At the ML-RPBE level, the (110) surface of Bi4As3Se (Cmmm) shows an adsorption energy of N by RPBE of 1.57 eV.
At the ML-r²SCAN level, chromium dissolved at low concentration in Ti (No. 194) shows a heat of solution from its element of 0.58 eV.
According to ML-r2SCAN+U, Rb4MgWIBr11 (No. 8) has a formation energy of -1.39 eV per atom.
At the ML-r2SCAN+rVV10 level, YCuAlP (No. 160) shows a bulk modulus of 97 GPa.
At the ML-r²SCAN level, Ge and Mn on each other's sites in Mn4Ge (I4/m) (charge: 0) shows an energy to exchange two nearby atoms of 0.82 eV.
At the ML-r²SCAN level, Rb2ZnGe2O6 (No. 20) (remark: without LO-TO splitting) shows a highest zone-center phonon frequency of 853 cm⁻¹.
According to ML-HSE06+SOC, GaAs0.25Sb0.75/In0.375Al0.625As0.4375Sb0.5625 on GaSb(001) (remark: this method failed a lab check) has a hole barrier from the first layer into the second of 0.44 eV.
According to an ML model of a learned potential, a-Ga38Al9Sb12Se41 has a density of 4.70 g/cm³.